Machine-learning estimates for possibly hypothetical materials (not simulated directly).

ZrSiS(001) (P4/nmm) on top of HfO2(100) (P42/nmc), coincidence cell 2 / ML-r²SCAN+rVV10 with HSE06 band edges (remark: this method failed a lab check) / barrier height ΦBn 3.80 eV
I4/mmm NbGa3(001) on Fm-3m SrSe(100) / ML-r²SCAN+rVV10 with HSE06 band edges (remark: this method failed a lab check) / barrier height ΦBn 0.92 eV
NiSi2(111) (Fm-3m) on top of 4H SiC(11-20) / ML-r²SCAN+rVV10 with HSE06 band edges (remark: this method failed a lab check) / barrier height ΦBn 1.51 eV
Al(110) (Fm-3m) on top of Cu2MgSiSe4(110) (Pmn21) / ML-r²SCAN+rVV10 with HSE06 band edges (remark: this method failed a lab check) / barrier height ΦBn 0.96 eV